# Machine-learning estimates

Calculations on H<sub>i</sub> in CuCdAlTe<sub>3</sub> (space group Cm) (under the most favorable growth conditions for the defect) with ML-r2SCAN+rVV10 with HSE06 band edges (remark: further charges may be stable) yield a ΔH<sub>f</sub> (E<sub>F</sub> = E<sub>VBM</sub> + E<sub>g</sub>/2) of 1.35 eV.
With ML-r2SCAN with HSE06 band edges, we obtain for Sb<sub>C</sub> in C<sub>18</sub>H<sub>26</sub> (space group P-1) (under the most favorable growth conditions for the defect) (remark: further charges may be stable) a ΔH<sub>f</sub> (E<sub>F</sub> = E<sub>VBM</sub> + E<sub>g</sub>/2) of 3.08 eV.
Calculations on Va<sub>Al</sub> in Li<sub>3</sub>Al<sub>7</sub>Cu<sub>4</sub>Ge<sub>2</sub>S<sub>18</sub> (space group P4<sub>2</sub>/mnm) (under the most favorable growth conditions for the defect) with ML-r2SCAN with HSE06 band edges (remark: further charges may be stable) yield a ΔH<sub>f</sub> (E<sub>F</sub> = E<sub>VBM</sub> + E<sub>g</sub>/2) of 1.65 eV.
With ML-r2SCAN with HSE06 band edges, we obtain for Cr<sub>Bi</sub> in BiSbF<sub>6</sub> (space group Pmn2<sub>1</sub>) (under the most favorable growth conditions for the defect) (remark: further charges may be stable) a ΔH<sub>f</sub> (E<sub>F</sub> = E<sub>VBM</sub> + E<sub>g</sub>/2) of 1.14 eV.
Calculations on Ho on Mg's site in MgHg2Se3 (space group Imm2) (in the growth that favours it most) with ML-r2SCAN+rVV10 with HSE06 band edges (remark: further charges may be stable) yield a ΔH<sub>f</sub> (E<sub>F</sub> = E<sub>VBM</sub> + E<sub>g</sub>/2) of 0.45 eV.
Calculations on Se<sub>As</sub> in ordered InAs<sub>0.5</sub>P<sub>0.5</sub> (space group I-42d) (under the most favorable growth conditions for the defect) with ML-r2SCAN+rVV10 with HSE06 band edges (remark: further charges may be stable) yield a ΔH<sub>f</sub> (E<sub>F</sub> = E<sub>VBM</sub> + E<sub>g</sub>/2) of -0.19 eV.
With ML-r2SCAN with HSE06 band edges, we obtain for H<sub>i</sub> in ZnWSN<sub>2</sub> (space group P1) (under the most favorable growth conditions for the defect) (remark: further charges may be stable) a ΔH<sub>f</sub> (E<sub>F</sub> = E<sub>VBM</sub> + E<sub>g</sub>/2) of 0.27 eV.
With ML-r2SCAN with HSE06 band edges, we obtain for S<sub>O</sub> in Ga<sub>3</sub>O<sub>3</sub>(AsO<sub>4</sub>) (space group R3m) (under the most favorable growth conditions for the defect) (remark: further charges may be stable) a ΔH<sub>f</sub> (E<sub>F</sub> = E<sub>VBM</sub> + E<sub>g</sub>/2) of 1.86 eV.
With ML-r2SCAN with HSE06 band edges, we obtain for In<sub>i</sub> in InGaO<sub>3</sub> (space group P6<sub>3</sub>/mmc) (under the most favorable growth conditions for the defect) (remark: further charges may be stable) a ΔH<sub>f</sub> (E<sub>F</sub> = E<sub>VBM</sub> + E<sub>g</sub>/2) of 1.99 eV.
With ML-r2SCAN with HSE06 band edges, we obtain for S<sub>Cl</sub> in ErMoO<sub>4</sub>Cl (space group C2/m) (under the most favorable growth conditions for the defect) (remark: further charges may be stable) a ΔH<sub>f</sub> (E<sub>F</sub> = E<sub>VBM</sub> + E<sub>g</sub>/2) of 1.77 eV.
Calculations on Ba<sub>Rb</sub> in Rb<sub>2</sub>BeCd<sub>2</sub>Br<sub>6</sub>F<sub>2</sub> (space group P1) (under the most favorable growth conditions for the defect) with ML-r2SCAN with HSE06 band edges (remark: further charges may be stable) yield a ΔH<sub>f</sub> (E<sub>F</sub> = E<sub>VBM</sub> + E<sub>g</sub>/2) of -0.02 eV.
With ML-r2SCAN+rVV10 with HSE06 band edges, we obtain for interstitial H in In3AlSb4 (space group P-43m) (in the growth that favours it most) (remark: further charges may be stable) a ΔH<sub>f</sub> (E<sub>F</sub> = E<sub>VBM</sub> + E<sub>g</sub>/2) of 1.87 eV.
Calculations on Al<sub>Sr</sub> in Sr<sub>2</sub>AlAsO<sub>6</sub> (space group C2/m) (under the most favorable growth conditions for the defect) with ML-r2SCAN with HSE06 band edges (remark: further charges may be stable) yield a ΔH<sub>f</sub> (E<sub>F</sub> = E<sub>VBM</sub> + E<sub>g</sub>/2) of 2.87 eV.
Calculations on F on S's site in BiIrS (space group P213) (in the growth that favours it most) with ML-r2SCAN with HSE06 band edges (remark: further charges may be stable) yield a ΔH<sub>f</sub> (E<sub>F</sub> = E<sub>VBM</sub> + E<sub>g</sub>/2) of 1.99 eV.
With ML-r2SCAN with HSE06 band edges, we obtain for Va<sub>Ni</sub> in Tl<sub>2</sub>Ni<sub>3</sub>S<sub>4</sub> (space group Fmmm) (under the most favorable growth conditions for the defect) (remark: further charges may be stable) a ΔH<sub>f</sub> (E<sub>F</sub> = E<sub>VBM</sub> + E<sub>g</sub>/2) of 0.97 eV.
With an ML model of the study of a defect (r2SCAN, against HSE06's band edges), we obtain for As<sub>S</sub> in K<sub>2</sub>PdSi<sub>5</sub>S<sub>12</sub> (space group I4/mcm) (remark: further charges may be stable) a defect formation enthalpy at mid-gap E<sub>F</sub> under the growth conditions most favourable to the defect of 1.71 eV.
With ML-r2SCAN with HSE06 band edges, we obtain for Zn<sub>Bi</sub> in Bi<sub>2</sub>O<sub>2</sub>(SO<sub>4</sub>) (space group C2/c) (under the most favorable growth conditions for the defect) (remark: further charges may be stable) a ΔH<sub>f</sub> (E<sub>F</sub> = E<sub>VBM</sub> + E<sub>g</sub>/2) of 0.86 eV.
With an ML model of the study of a defect (r2SCAN+rVV10, against HSE06's band edges), we obtain for Ru on As's site in ZnInAsSe (space group R3m) (remark: further charges may be stable) a defect formation enthalpy at mid-gap E<sub>F</sub> under the growth conditions most favourable to the defect of 2.37 eV.
With ML-r2SCAN+rVV10 with HSE06 band edges, we obtain for Va<sub>P</sub> in TlScP<sub>2</sub>S<sub>6</sub> (space group Fdd2) (under the most favorable growth conditions for the defect) (remark: further charges may be stable) a ΔH<sub>f</sub> (E<sub>F</sub> = E<sub>VBM</sub> + E<sub>g</sub>/2) of 1.79 eV.
With ML-r2SCAN with HSE06 band edges, we obtain for Sc on Y's site in Y3Ga5O12 (space group Ia-3d) (in the growth that favours it most) (remark: further charges may be stable) a ΔH<sub>f</sub> (E<sub>F</sub> = E<sub>VBM</sub> + E<sub>g</sub>/2) of 0.42 eV.
With an ML model of the study of a defect (r2SCAN, against HSE06's band edges), we obtain for interstitial Ga in Ca6Sn2O (space group Fm-3m) (remark: further charges may be stable) a defect formation enthalpy at mid-gap E<sub>F</sub> under the growth conditions most favourable to the defect of 3.08 eV.
With ML-r2SCAN+rVV10 with HSE06 band edges, we obtain for interstitial S in Sr3ScAs7S15 (space group I-42d) (in the growth that favours it most) (remark: further charges may be stable) a ΔH<sub>f</sub> (E<sub>F</sub> = E<sub>VBM</sub> + E<sub>g</sub>/2) of 0.71 eV.
With ML-r2SCAN with HSE06 band edges, we obtain for N<sub>O</sub> in Ba<sub>2</sub>Zr<sub>3</sub>O<sub>8</sub> (space group C2/m) (under the most favorable growth conditions for the defect) (remark: further charges may be stable) a ΔH<sub>f</sub> (E<sub>F</sub> = E<sub>VBM</sub> + E<sub>g</sub>/2) of 1.51 eV.